Rough figures, taken from calculations and perturbed at random.

For reference, the approximate HSE highest transition state energy for dopant hopping for Cl migration by the vacancy mechanism in GeO2 (P42/mnm, rutile, on O's site, paired with a vacancy of O, charge +3) (remark: The guest and the vacancy have formal charges of one sign, so they may repel, and be kept together only by the definition) is 0.50 eV.
Next is the Se–vacancy pair moving on the S sublattice in bulk 2H-tungsten disulfide (charge state 0) (remark: At the highest saddle the closed shell isn't the lowest electronic state; If the spin changes on the way, to 2 unpaired electrons, the barrier in r2SCAN could be as low as 3.18 eV; If the spin changes on the way, to 2 unpaired electrons, the barrier in HSE06 could be as low as 3.23 eV), where approximate r²SCAN puts the highest transition state energy for dopant hopping at 2.3 eV.
The table lists the approximate r²SCAN highest transition state energy for dopant hopping for the Sn–vacancy pair moving on the In sublattice in InP (indium phosphide) (charge state -2) as about 1.8 eV.
Entry for the F–vacancy pair moving on the O sublattice in rhombohedral lanthanum aluminate (charge state +1) (remark: At the highest saddle the closed shell isn't the lowest electronic state): approximate HSE highest transition state energy for dopant hopping = about 3.13 eV.
The highest transition state energy for dopant hopping obtained with approximate r²SCAN for P migration by the vacancy mechanism in Ge (Fd-3m, diamond-cubic, on Ge's site, paired with a vacancy of Ge, charge -1) (remark: At the lowest form or the saddle a carrier is only weakly bound, and spreads over much of the supercell) is 1.20 eV.
The approximate r²SCAN highest transition state energy for dopant hopping for the O–vacancy pair moving on the Si sublattice in 3C-silicon carbide (charge state 0, unpaired electrons: 2) (remark: The search reached its limit of time before it had tried every likely hop, so a lower path is likelier than usual; In r2SCAN the search met a form with two or more host atoms on other elements' sites, 4.7 eV under the path's top; The r2SCAN search in 128 sites also met a path whose top is at only about 6.1 eV; If the spin changes on the way, to 0 unpaired electrons, the barrier in r2SCAN could be as low as 4.90 eV, or lower if opposite spins part; If the spin changes on the way, to 0 unpaired electrons, the barrier in HSE06 could be as low as 5.23 eV, or lower if opposite spins part; In r2SCAN, in the smaller cell, this record's own spin lies at only 5.03 eV at the highest saddle of the path with 0 unpaired electrons) is about 6.6 eV.
The value we adopt for the approximate r²SCAN highest transition state energy for dopant hopping of the Co–vacancy pair moving on the Au sublattice in Au (gold) is about 0.3 eV.
Evaluating the highest transition state energy for dopant hopping for N migration by the vacancy mechanism in WS2 (P63/mmc, bulk 2H, on S's site, paired with a vacancy of S, charge +1) with approximate HSE gives 4.43 eV.
Note that the approximate HSE highest transition state energy for dopant hopping for the Be–vacancy pair moving on the Ga sublattice in β-gallium oxide (charge state -4) (remark: The guest and the vacancy have formal charges of one sign, so they may repel, and be kept together only by the definition) is about 1.94 eV.
Evaluating the highest transition state energy for dopant hopping for Sn migration by the vacancy mechanism in SiC (P63mc, 4H, on Si's site, paired with a vacancy of Si, charge -2, unpaired electrons: 2) with approximate r²SCAN gives about 1.29 eV.
For reference, the approximate r²SCAN highest transition state energy for dopant hopping for the Hf–vacancy pair moving on the Zr sublattice in monoclinic zirconia (charge state -4) is 1.82 eV.
